{"formula": "Cmc21 SrBi2Ta2O9(100) on P42/mnm SnO2(101), fit 2", "xc": "ML-r2SCAN+rVV10 with HSE06 band edges", "ΔEv (SrBi2Ta2O9 relative to SnO2) [eV]": 0.36}
{"formula": "CaCd2P2 (0001) [P-3m1] on top of BaSnO3 (100) [Pm-3m]", "xc": "ML-r2SCAN+rVV10 with HSE06 band edges", "ΔEv (CaCd2P2 relative to BaSnO3) [eV]": 2.30}
{"formula": "R-3m Bi2Te3(0001) on R-3m Bi2Te2S(0001)", "xc": "ML-r2SCAN+rVV10 with HSE06 band edges", "ΔEv (Bi2Te3 relative to Bi2Te2S) [eV]": -0.02}
{"formula": "Fm-3m MgS(100) on P43212 ZnP2(001), fit 2", "xc": "ML-r2SCAN+rVV10 with HSE06 band edges", "ΔEv (MgS relative to ZnP2) [eV]": -1.20}
{"formula": "Pnma CuSbS2(001) on P63/mmc Zr2N2S(0001)", "xc": "ML-r2SCAN+rVV10 with HSE06 band edges", "ΔEv (CuSbS2 relative to Zr2N2S) [eV]": 0.18}
{"formula": "Ar (100) [Fm-3m] on top of PbSe (110) [Fm-3m], fit 3", "xc": "ML-r2SCAN+rVV10 with HSE06 band edges", "ΔEv (Ar relative to PbSe) [eV]": -6.32}
{"formula": "Fm-3m HfO2(111) on P63mc AlN(10-10)", "xc": "ML-r2SCAN+rVV10 with HSE06 band edges", "ΔEv (HfO2 relative to AlN) [eV]": -1.00}
{"formula": "CaCN2 (01-12) [R-3m] on top of HfSe3 (001) [P21/m]", "xc": "ML-r2SCAN+rVV10 with HSE06 band edges", "ΔEv (CaCN2 relative to HfSe3) [eV]": 0.05}